Calculated results with some random noise added

With approximate HSE06, we obtain for the complex formed by Hf-site Ti and the N interstitial in m-HfO$_{2}$ (remark: Ti_Hf–N_i(+5) may not be converged; Ti_Hf–N_i can rearrange into a lower defect; N_i can rearrange into a lower defect) an E$_{bind}$ (Fermi level at the host's own trapped hole's level, positive means attraction) of 1.47 eV.
Calculations on $\mathrm{S_{i}}$ diffusion in θ-Al$_{2}$O$_{3}$ (q=0) with approximate r2SCAN yield a migration barrier height along [0 1 0] of 0.24 eV.
With approximate HSE06, we obtain for the complex formed by O-site Cl and O-site N in baddeleyite (ZrO$_{2}$) an E$_{bind}$ (neutral pair from neutral constituents, positive means attraction) of 3.28 eV.
With approximate HSE06, we obtain for the complex formed by Si-site P and the H interstitial in quartz (SiO$_{2}$) (space group P3$_{2}$21, #154) (remark: the host may rearrange around P_Si–H_i(-2)) an E$_{bind}$ ($\mathrm{P_{Si}}$[-] + $\mathrm{H_{i}}$[-] -> ($\mathrm{P_{Si}}$–$\mathrm{H_{i}}$)[2-], positive means attraction) of 0.09 eV.
Calculations on vacancy-mediated F diffusion on the O sublattice in wurtzite ZnO (q=+1) with approximate HSE06 yield a migration barrier in the (0 0 1) plane of 2.43 eV.
Calculations on the complex formed by C-site Cl and a vacant Si site in 4H-SiC (space group P6$_{3}$mc, #186) with approximate HSE06 (remark: v_Si can rearrange into a lower defect) yield an E$_{bind}$ ($\mathrm{Cl_{C}}$[+] + $\mathrm{Va_{Si}}$[2-] -> ($\mathrm{Cl_{C}}$–$\mathrm{Va_{Si}}$)[-], positive means attraction) of 6.74 eV.
With approximate HSE06, we obtain for Be on Ga's site next to interstitial Ga in beta-Ga2O3 (space group C2/m) (remark: Be_Ga–Ga_i(+2) has rearranged away from the named sites) an E$_{bind}$ (E$_{F}$ at midgap, positive means attraction) of 3.19 eV.
Calculations on Ag on Cd's site next to Ga on Cd's site in zinc-blende CdTe (space group F-43m) with approximate HSE06 yield an E$_{bind}$ (neutral pair from neutral constituents, positive means attraction) of 1.9 eV.
With approximate HSE06, we obtain for the complex formed by Hf-site Ga and Zr-site Y in HfZrO$_{4}$ (hafnium zirconium oxide) (space group Pc, #7) (ordered alloy structure) (remark: the host may rearrange around Ga_Hf–Y_Zr(+1); the host may rearrange around Ga_Hf(+1)) an E$_{bind}$ ($\mathrm{Ga_{Hf}}$[+] + $\mathrm{Y_{Zr}}$[0] -> ($\mathrm{Ga_{Hf}}$–$\mathrm{Y_{Zr}}$)[+], positive means attraction) of 0.87 eV.
Calculations on Ru migration by the vacancy mechanism in NiSi (space group Pnma) (orthorhombic, on Ni's site, paired with a vacancy of Ni) with approximate r2SCAN yield a migration barrier height along [1 0 0] of 3.08 eV.
With approximate HSE06, we obtain for O on Se's site next to P on Se's site in 2H-WSe2 (space group P63/mmc) (remark: at or just beyond a band edge in HSE06) an ε(+/0) − E$_{v}$ of -0.19 eV.
Calculations on interstitial H in cubic BAs (space group F-43m) with approximate HSE06 yield an ε(0/-) − E$_{v}$ of 0.81 eV.
With approximate HSE06, we obtain for the complex formed by substitutional Al and substitutional N in Ge-I an E$_{bind}$ (neutral pair from neutral constituents, positive means attraction) of 1.1 eV.
Calculations on Mo migration by the vacancy mechanism in Ir (space group Fm-3m) (fcc, on Ir's site, paired with a vacancy of Ir) with approximate r2SCAN yield an energy barrier for three-dimensional migration of 2.01 eV.
With approximate HSE06, we obtain for the complex formed by Sn-site Y and a vacant Sn site in tetragonal SnO an E$_{bind}$ (neutral pair from neutral constituents, positive means attraction) of 1.28 eV.
Calculations on the complex formed by Ga-site C and a vacant N site in wurtzite GaN with approximate HSE06 (remark: C_Ga–v_N can rearrange into a lower defect) yield an E$_{bind}$ (E$_{F}$ at the CBM, positive means attraction) of 1.8 eV.